The following values are all machine-learning estimates of the named functional's results, rather than calculations or measurements. Some random noise has been added.

Going by ML-r2SCAN, the interfacial dopant segregation energy for the Bi_Si substitutional defect at the interface between Er5Si3 (Mn5Si3 type) and Si(001) (remark: an idealized interface) should be -1.1 eV.
With exchange and correlation described by ML-r2SCAN, the best-site segregation energy (interface minus semiconductor interior) for substitutional P on the Ge site at the interface of Ge(110) with an overlayer of Ir2Si (remark: an idealized interface) is -1.7 eV.
The predicted segregation energy per atom (most stable interface position minus a position inside the semiconductor) for the Ni_i defect at the interface between Li and SiGe(110) (remark: an idealized interface), using ML-r2SCAN, is -1.2 eV.
The segregation energy (dopant energy at the best interface site minus that inside the semiconductor) that ML-r2SCAN assigns to the Ge-on-Si substitution at the plane of contact between TiAl2 (relaxed from COD 1528043) and Si(111) (remark: an idealized interface) is -0.3 eV.
If ML-r2SCAN is used for an interstitial Ta atom located at the Ge(110)/La boundary (remark: an idealized interface), the resulting segregation energy is about -2.5 eV.
Note on the Se_Si substitutional defect at the interface that Si(111) forms with Ir2Si (Co2Si type) (remark: an idealized interface): segregation energy (dopant energy at the best interface site minus that inside the semiconductor) with ML-r2SCAN is about -1.7 eV.
For substitutional Sb at the buried interface of VN-covered Si(110) (remark: an idealized interface), the energy of segregation (dopant at the optimal interface site minus dopant in the semiconductor) expected from ML-r2SCAN is -0.4 eV.
Note that the ML-r2SCAN segregation energy per dopant atom for the TiPt3/Si(001) interface with a substitutional Ge atom (remark: an idealized interface) is 0.18 eV.
Method: ML-r2SCAN; property: interface segregation energy; structure: the Al_Si substitutional defect at the interface between Hf4CuSi4 and Si(001) (remark: an idealized interface); value: -1.44 eV.
For the solute segregation energy (energy with the dopant at its preferred interface site less that with it in the semiconductor) for substitutional Al sitting between the Li film and the Si(001) surface (remark: an idealized interface), the ML-r2SCAN value is about -1.5 eV.
ML-r2SCAN | one Te atom in place of a host Si atom at the boundary between Si(111) and a film of Ni3Ge (remark: an idealized interface) | segregation energy (minimum dopant energy over interface sites minus its energy within the semiconductor) | -1.4 eV
In ML-r2SCAN, the segregation energy (dopant energy at the best interface site minus that inside the semiconductor) associated with substitutional Se at the buried interface of PtSn2-covered Si(001) (remark: an idealized interface) is about -2.2 eV.
When an interstitial N atom placed at the EuSi2-on-SiGe(001) interface (remark: an idealized interface) is treated with ML-r2SCAN, the best-site segregation energy is -3.2 eV.
With ML-r2SCAN, the interface segregation energy (referenced to the dopant inside the semiconductor, negative if the best interface site attracts it) for one S atom in place of a host Si atom sitting between the TaPt2 film and the Si(001) surface (remark: an idealized interface) is -2.4 eV.
